Surrogate-model predictions

[ML-r²SCAN+rVV10] P63/mmc Lu(10-11) on F-43m InAs(110) (remark: this method failed a lab check: work of separation): work of separation = 2.3 J/m^2
[ML-r²SCAN+rVV10] Im-3m W(110) on R-3m Ge4As2Te7(0001) (remark: this method failed a lab check: work of separation): work of separation = 2 J/m^2
[ML-r²SCAN+rVV10] cubic AuZn(110)/hexagonal BaAl2O4(0001) interface (remark: this method failed a lab check: work of separation): work of separation = 1.3 J/m^2
[ML-r²SCAN+rVV10] trigonal GeO2(10-11)/orthorhombic GeSe(100) interface: work of separation = 1 J/m^2
[ML-r²SCAN+rVV10] cubic CdF2(110)/rhombohedral ZnPdF6(0001) interface: work of separation = 0.4 J/m^2
[ML-r²SCAN+rVV10] orthorhombic YSi(001)/trigonal SrSb2O6(10-12) interface (remark: this method failed a lab check: work of separation): work of separation = 2.4 J/m^2
[ML-r²SCAN+rVV10] cubic ScB12(110)/tetragonal Zr5Te4(100) interface: work of separation = 1.3 J/m^2
[ML-r²SCAN+rVV10] hexagonal Be(0001)/orthorhombic Cu3Ge(001) interface: work of separation = 2.4 J/m^2
[ML-r²SCAN+rVV10] hexagonal Nb4AlC3(0001)/cubic Pb(111) interface: work of separation = 2.5 J/m^2
[ML-r²SCAN+rVV10] P-6m2 MoC(11-20) on Fm-3m MgO(100) (remark: this method failed a lab check: work of separation): work of separation = 1.4 J/m^2
[ML-r²SCAN+rVV10] tetragonal Hf2Si(101)/orthorhombic Rb2P3(111) interface (remark: this method failed a lab check: work of separation): work of separation = 1.3 J/m^2
[ML-r²SCAN+rVV10] Ga(010) coating on Mo2N(001) (remark: this method has passed no lab check, and failed one on pairs that react): work of separation = 2.5 J/m^2